Rough figures, taken from calculations and perturbed at random.

As for C2/m Al2O3(100) on Pbca PdSe2(001), the conduction-band offset (film minus the substrate) with approximate r2SCAN+rVV10 with HSE06 band edges comes out at about 3.01 eV.
At the approximate r2SCAN+rVV10 with HSE06 band edges level, the conduction-band offset (film minus the substrate) for YF$_3$(010) (Pnma) on top of Zn$_2$SnO$_4$(100) (Imma) [spinel (110)] is about 4.3 eV.
At the approximate r2SCAN (Ansatz, unrelaxed, spin orbit: False) level, the impurity segregation energy from the bulk for In for Ge in plane 2 (site 3, with 2 Ge and 2 Si as neighbours) at a contact of amorphous Ti0.50(Si,Ge)0.50 on Si0.5Ge0.5, sample 3 is about -0.68 eV.
System: the F–Li complex (F$_{\mathrm{O}}$–Li$_{\mathrm{Zn}}$) in wurtzite zinc monoxide (No. 186); functional: approximate DFT (r2SCAN); E(d = 3.79 Å) − E(nearest pair) for q = 0 (lowest found): about 0.50 eV.
Checked the approximate hybrid DFT (HSE06) energy of segregation to the interface from within GaAs for a substitutional Be impurity (Al or Ga site) at the AlAs/GaAs(001) interface (impurity sheet density 1.56×10¹⁴ cm⁻²) and got about 0.1 eV.
Note that the approximate hybrid DFT (HSE06) three-dimensional migration energy for diffusion of the As$_{\mathrm{Si}}$-V$_{\mathrm{Si}}$ complex in 3C-carborundum (q=0, unpaired electrons: 1) is about 4.9 eV.
In the case of Mg on Ga's site next to a vacancy of Ga in beta-Ga2O3 (C2/m) (remark: Mg_Ga–v_Ga(+1) can rearrange into a lower defect; the host may rearrange around Mg_Ga–v_Ga(+1); Mg_Ga–v_Ga(-1) has rearranged away from the named sites; Mg_Ga–v_Ga can rearrange into a lower defect), the charge-state transition level (+1/-1) referenced to the VBM from approximate DFT (r2SCAN) is about 1.00 eV.
Going by approximate DFT (r2SCAN), the E(d = 4.8 Å) − E(nearest pair) for q = -4 (lowest found) for the C–Mg complex (C$_{\mathrm{O}}$–Mg$_{\mathrm{Hf}}$) in o-hafnium dioxide (No. 29) should be -0.3 eV.
In the case of wide sample 3 of an amorphous Ti$_{0.50}$(Si,Ge)0.50 contact on Si$_{0.5}$Ge$_{0.5}$ with Se in place of Si at site 3 of atomic layer 1 (neighboring atoms: 2 Ti, 2 Ge and 1 Si), the change in electron Schottky barrier height from approximate HSE06 + SOC is 0.03 eV.
Turning to Ge/Si, coherently strained to (001)-oriented Si$_{0.75}$Ge$_{0.25}$, the approximate HSE06 + SOC valence-band offset (first layer minus the second layer) amounts to about 1.05 eV.
Checked the approximate DFT (r2SCAN) energy at the substitutional site in the sixth Si atomic layer relative to the main interface site for Ga in place of Ge or Si at the interface of Si0.75Ge0.25 on Si(001) (1.69×10¹⁴ per cm²) (remark: the alloy is an ordered stand-in) and got 0.20 eV.
Approximate DFT (r2SCAN) | a substitutional Cd impurity (Ga or In site) at the In$_{0.5}$Ga$_{0.5}$As/InP(001) interface (impurity sheet density 1.43×10¹⁴ cm⁻²) | relative energy (In site in bulk-like InP vs. main interface site) | 0.21 eV
Estimated migration barrier ΔE$_m$ in all three dimensions (upper limit) for migration of the Br interstitial in β-gallia (q=-1) (remark: In r2SCAN a form with the displaced host atom further from the guest, or the host further rearranged, lies up to 0.2 eV below the lowest compact form) (approximate DFT (r2SCAN)): about 3.45 eV.
The entry for Ga$_{0.625}$Al$_{0.375}$P/Ga$_{0.5}$Al$_{0.5}$P, coherently strained to (110)-oriented Al$_{0.5}$Ga$_{0.5}$P records the approximate HSE06 + SOC valence-band offset (first layer minus the second layer) as 0.25 eV.
The entry for As in Pt at 700 K records the approximate DFT (r2SCAN) ΔG$_{seg}$ at grain boundaries as about -0.82 eV.
[approximate hybrid DFT (HSE06)] The pair binding energy for neutral pair from neutral constituents (positive if bound) for O on N's site next to Si on B's site in h-BN (P63/mmc) is about 3.04 eV.
In approximate HSE06 + SOC, the valence-band offset (first layer minus the second layer) associated with MgS/ZnSe, coherently strained to (110)-oriented GaAs is about -1.8 eV.
